Machine-learning estimates, not calculations

Crystal & Method & Remark & Work of separation [J/m²] \\
\hline
Ru(10$\bar{1}$1) (P6$_{3}$/mmc) on Th$_{3}$Sb$_{4}$(110) (I$\bar{4}$3d) & estimated r²SCAN+rVV10 & this method failed a lab check: work of separation & 3 \\
Pnnm NiSb2(010) on P42/mnm ZnF2(100) & estimated r²SCAN+rVV10 & this method failed a lab check: work of separation & 0.32 \\
PdTe$_{2}$(0001) (P$\bar{3}$m1) on PdAs$_{2}$(111) (Pa$\bar{3}$) & estimated r²SCAN+rVV10 & - & 1.3 \\
R-3m Sr2NBr(10-14) on F-43m CuBr(110) & estimated r²SCAN+rVV10 & - & 0.77 \\
MgI$_{2}$(0001) (P$\bar{3}$m1) on Ta$_{2}$O$_{5}$(100) (C2/c) & estimated r²SCAN+rVV10 & - & 0.26 \\
Mo$_{2}$GaC(0001) (P6$_{3}$/mmc) on PbF$_{2}$(111) (Fm$\bar{3}$m) & estimated r²SCAN+rVV10 & this method failed a lab check: work of separation & 1.23 \\
NiAl(110) on Na2O(111) (antifluorite structure) & estimated r²SCAN+rVV10 & this method failed a lab check: a work of adhesion's change between two substrates & 0.6 \\
SnO(001) (P4/nmm) on GdScO$_{3}$(100) (Pnma) & estimated r²SCAN+rVV10 & - & 0.45 \\
TiSi$_{2}$(010) (Fddd) on Au(111) (Fm$\bar{3}$m) & estimated r²SCAN+rVV10 & - & 2.47 \\
ScB$_{2}$(0001) (P6/mmm) on AlWO$_{4}$(20$\bar{1}$) (C2/m) & estimated r²SCAN+rVV10 & this method failed a lab check: work of separation & 3.38 \\
Mo$_{2}$C(010) (Pbcn) on Ti$_{2}$GaC(0001) (P6$_{3}$/mmc) & estimated r²SCAN+rVV10 & - & 4.8 \\
YCu$_{5}$(0001) (P6/mmm) on Mo$_{2}$N(001) (I4$_{1}$/amd) & estimated r²SCAN+rVV10 & - & 3.21 \\
RuAl(110) (Pm$\bar{3}$m) on CuI(110) (F$\bar{4}$3m) & estimated r²SCAN+rVV10 & this method failed a lab check: work of separation & 1.37 \\
Pd(111)/GaPO$_{4}$(01$\bar{1}$2) & estimated r²SCAN+rVV10 & this method failed a lab check: a work of adhesion's change between two substrates & 1.01 \\
ZnIn$_{2}$Te$_{4}$(100) (I$\bar{4}$) on Cu$_{3}$TaTe$_{4}$(100) (P$\bar{4}$3m) & estimated r²SCAN+rVV10 & - & 0.62 \\
SrBi$_{2}$O$_{4}$(100) (C2/m) on PbS(100) (Fm$\bar{3}$m) & estimated r²SCAN+rVV10 & - & 0.33 \\
Cmcm CaTi2O4(021) on I4/m Nb5Te4(110) & estimated r²SCAN+rVV10 & - & 1.71 \\
I4/mmm Pt2Si(112) on Pnma Sb2Se3(101) & estimated r²SCAN+rVV10 & this method failed a lab check: work of separation & 1.07 \\
TiTe$_{2}$(0001) (P$\bar{3}$m1) on Pt$_{2}$Si$_{3}$(0001) (P6$_{3}$/mmc) & estimated r²SCAN+rVV10 & - & 1.38 \\
Nb(110) (Im$\bar{3}$m) on Ta$_{2}$C(0001) (P$\bar{3}$m1) & estimated r²SCAN+rVV10 & - & 5.45 \\
Pnma NdScO3(001) on P43212 Cu2S(101) & estimated r²SCAN+rVV10 & - & 0.98 \\
YCuS$_{2}$(100) (Pnma) on Cu$_{3}$PSe$_{4}$(010) (Pmn2$_{1}$) & estimated r²SCAN+rVV10 & - & 0.74 \\
AlP(100) (F$\bar{4}$3m) on BaWO$_{4}$(001) (I4$_{1}$/a) & estimated r²SCAN+rVV10 & - & 1.25 \\
Fm-3m ScB12(111) on C2/c CaAl4O7(100) & estimated r²SCAN+rVV10 & this method failed a lab check: work of separation & 1.41 \\